# Values estimated by a neural network for real and hypothetical materials (not calculations)

Crystal; Symmetry; Case; Method; Remark; Formation energy at the VBM for charge state -1 [eV]
Co3CdZn10Se14; I4_1/amd; Se self-interstitial, at the allowed chemical potentials that minimize its formation energy; ML-r2SCAN with HSE06 band edges; further charges may be stable; 4.09
dimercury(I) monofluorophosphate; Ibam; Li-on-Hg substitution, at the allowed chemical potentials that minimize its formation energy; ML-r2SCAN with HSE06 band edges; further charges may be stable; 2.16
Zn2Si2SbAs3; C2; O on Sb's site, in the growth that favours it most; ML-r2SCAN with HSE06 band edges; further charges may be stable; 3.34
carborundum; P6_3mc; Rh-on-Si substitution, at the allowed chemical potentials that minimize its formation energy; ML-r2SCAN with HSE06 band edges; further charges may be stable; 6.41
CZGSe; I-42m; Se vacancy defect, at the allowed chemical potentials that minimize its formation energy; ML-r2SCAN with HSE06 band edges; further charges may be stable; 2.67
TiNb3O6; R-3; C on O's site, in the growth that favours it most; ML-r2SCAN with HSE06 band edges; further charges may be stable; 3.31
monoclinic strontium monoaluminate; -; Nb-on-Al substitution, at the allowed chemical potentials that minimize its formation energy; ML-r2SCAN with HSE06 band edges; further charges may be stable; 8.74
Be2SrSi2O7; Pmn2_1; Li-on-Be substitution, at the allowed chemical potentials that minimize its formation energy; ML-r2SCAN with HSE06 band edges; further charges may be stable; 3.58
Al2GaIn3Se6; C2; interstitial H, at the allowed chemical potentials that minimize its formation energy; ML-r2SCAN with HSE06 band edges; further charges may be stable; 2.05
Ba2OBiSb; Cmc2_1; Ba vacancy defect, at the allowed chemical potentials that minimize its formation energy; ML-r2SCAN+rVV10 with HSE06 band edges; further charges may be stable; 2.31
CaP2O6; Cc; F on O's site, in the growth that favours it most; ML-r2SCAN with HSE06 band edges; further charges may be stable; 6.20
ordered AgAlTe1.5Se0.5; C2; interstitial H, at the allowed chemical potentials that minimize its formation energy; ML-r2SCAN+rVV10 with HSE06 band edges; further charges may be stable; 2.62